Learned estimates of DFT results for possibly hypothetical materials:

formula & functional & Schottky barrier Φ$_{n}$ [eV] \\
\hline
NiAl(110) on Ga2O3(010) (β-gallia structure) & ML-r2SCAN+rVV10 with HSE06 band edges & 0.78 \\
cobalt aluminide (110)/zinc aluminate (001) & ML-r2SCAN+rVV10 with HSE06 band edges & 2.46 \\
platinum(001)/α-cristobalite-type silica(111) & ML-r2SCAN+rVV10 with HSE06 band edges & 5.37 \\
thallium(0001)/calcium fluoride (111) & ML-r2SCAN+rVV10 with HSE06 band edges & 3.21 \\
palladium(001)/magnesium fluoride (100) & ML-r2SCAN+rVV10 with HSE06 band edges & 3.10 \\
Os(0001) on HfSiO4(101) (zircon structure) & ML-r2SCAN+rVV10 with HSE06 band edges & 3.99 \\
ruthenium(0001)/tantalum(V) nitride (110) & ML-r2SCAN+rVV10 with HSE06 band edges & 0.56 \\
lead(111)/α-silicon nitride-type silicon nitride (0001) & ML-r2SCAN+rVV10 with HSE06 band edges & 3.95 \\